Wherever a method is named below, the value is a machine-learned estimate of what it would give, not a calculation or measurement. Some random noise has been added.

Estimated E<sub>bind</sub> (positive if bound) for neutral pair from neutral constituents for the vacancy–oxygen complex (VGa–OAs) in GaAs (gallium arsenide) (ML-estimated HSE06 hybrid DFT): 2.31 eV.
When Os(0001) on Nb₂O₅(110) with nitrogen at a dose of 6.8e14 cm^-2 where the two meet (remark: this method failed a lab check: a work of adhesion's change between two substrates) is treated with ML-estimated r2SCAN+rVV10, the work of separation is 1.0 J m-2.
The attachment energy (one extra neutral interstitial joining a neutral cluster, positive if bound) that ML-estimated HSE06 hybrid DFT assigns to an interstitial zinc atom trapped by a single As2V defect in diamond-cubic germanium is 4.3 eV.
Checked the ML-estimated r2SCAN meta-GGA bulk-to-interface segregation energy for interstitial zirconium at the YPb₂ (relaxed from COD 1523371)/Si(001) interface (remark: an idealized interface) and got -1.6 eV.
Question: For the SnV cluster in diamond cubic Si with an interstitial aluminum atom attached, what is the interstitial binding energy (relative to the existing neutral cluster and a distant neutral interstitial, positive if bound) in ML-estimated HSE06 hybrid DFT? Answer: about 4.8 eV.
In the case of interstitial H next to interstitial S in zinc-blende GaSb (F-43m), the binding energy (positive if they attract) (between neutral defects) from ML-estimated HSE06 hybrid DFT is 1.4 eV.
For a system consisting of a Zn_i-Sc_i pair in 4H-SiC, the ML-estimated HSE06 hybrid DFT binding energy E_b for neutral defects (> 0 is attractive) is 1.0 eV.
Q: What is the ML-estimated r2SCAN meta-GGA segregation energy per dopant atom for antimony occupying one Si site sitting between the Ta₂AlC film and the Si(001) surface (remark: an idealized interface)? A: about -0.53 eV.
Here the complex binding energy for neutral defects (positive = bound) for a vacancy of Sc next to interstitial Na in cubic Sc2O3 (Ia-3) is given by ML-estimated HSE06 hybrid DFT as 7.0 eV.
In this work, the pair binding energy for neutral pair from neutral constituents (energy released on pairing) for interstitial Co adjacent to B at a substitutional site in germanium at the ML-estimated HSE06 hybrid DFT level is about 0.8 eV.
The capture energy (drop in energy on adding one neutral interstitial to the neutral cluster) that ML-estimated HSE06 hybrid DFT assigns to interstitial titanium trapped by a single Ge2V defect in Si is 3.1 eV.
In this work, the complex binding energy (neutral defects, positive means attraction) for Cu_Sr–Co_i in tetragonal O3SrTi at the ML-estimated HSE06 hybrid DFT level is about 4.48 eV.
Result for the vacancy-centred SnMg2V cluster in α-Ge, ML-estimated HSE06 hybrid DFT level, total binding energy (energy released on assembling the neutral cluster from isolated neutral defects): 3.3 eV.
